| Formula | Symmetry | Case | Method | Remark | Result |
|---|---|---|---|---|---|
| Mg6Zn5Cd5Te12Se4 | Cm | at 300 K | ML-r2SCAN | - | median group velocity of heat-carrying phonons 1.76 km s⁻¹ |
| amorphous Hf47La39Ta14 oxide | - | - | ML-r²SCAN with HSE06's shift | a learned potential made the glass; this method failed a lab check | n at 633 nm 2.072 |